Crystal & Theory & Remark & Hole barrier height [eV] \\
\hline
film of cubic VH2 (111) on pyrite-type PtAs2 (100) & ML-r²SCAN+rVV10 with HSE06 band edges & this method failed a lab check & 0.51 \\
film of CsCl-type TbZn (110) on cubic IrP3 (110) & ML-r²SCAN+rVV10 with HSE06 band edges & this method failed a lab check; 4f levels left out & -0.28 \\
film of fcc Au (111) on cubic CaO (100) & ML-r²SCAN+rVV10 with HSE06 band edges & this method failed a lab check & 1.77 \\
film of orthorhombic Cu3Ge (100) on cubic CsBr (110) & ML-r²SCAN+rVV10 with HSE06 band edges & this method failed a lab check & 2.58 \\
film of α2-Ti3Al (0001) on rhombohedral MgPdF6 (21-3-2) & ML-r²SCAN+rVV10 with HSE06 band edges & this method failed a lab check & 3.43 \\
film of hexagonal PtSb (10-10) on monoclinic Ba3P14 (011) & ML-r²SCAN+rVV10 with HSE06 band edges & this method failed a lab check & 1.43 \\
film of cubic FeCo (110) on orthorhombic Ca2Sn (001) & ML-r²SCAN+rVV10 with HSE06 band edges & this method failed a lab check & -0.04 \\
film of hexagonal Mg (0001) on monoclinic Cu2SiS3 (010) & ML-r²SCAN+rVV10 with HSE06 band edges & this method failed a lab check & 1.25 \\
film of tetragonal Ta5Si3 (101) on c-BN (110) & ML-r²SCAN+rVV10 with HSE06 band edges & this method failed a lab check & 2.87 \\
film of C15 ZrW2 (100) on trigonal Te (10-10) & ML-r²SCAN+rVV10 with HSE06 band edges & this method failed a lab check & 0.05 \\
film of cubic MgPd (111) on orthorhombic Ca3SiO (100) & ML-r²SCAN+rVV10 with HSE06 band edges & this method failed a lab check & -0.17 \\
film of fcc Ag (111) on orthorhombic LaFeO3 (110) & ML-r²SCAN+rVV10 with HSE06 band edges & this method failed a lab check & 2.34 \\
film of cubic VN (100) on tetragonal BaTe2 (101) & ML-r²SCAN+rVV10 with HSE06 band edges & this method failed a lab check & 0.40 \\
film of cubic TaN (100) on tetragonal PbClF (001) & ML-r²SCAN+rVV10 with HSE06 band edges & this method failed a lab check & 4.09 \\
film of cubic LaNi2 (100) on triclinic HfZrO4 (101) [baddeleyite (-101)] & ML-r²SCAN+rVV10 with HSE06 band edges & this method failed a lab check & 4.46 \\
Pm-3m CoAl(100) on I41/a SrMoO4(101) & ML-r²SCAN+rVV10 with HSE06 band edges & this method failed a lab check & 4.62 \\